# A fitted model's guesses for real and hypothetical materials (not calculations)

crystal & symmetry & functional & bulk resistivity at room temperature [micro-ohm cm] \\
\hline
Pd$_4$SnSc$_2$DyLa$_3$ & P-4m2 & ML-r2SCAN & 78 \\
Nb7Rh6B8 & P6/m & ML-r2SCAN & 86 \\
MgCo$_4$As$_2$ (magnesium cobalt arsenide) & P4$_2$/mnm & ML-r2SCAN & 46.4 \\
HfTaB2 & R-3m & ML-PBEsol & 10.1 \\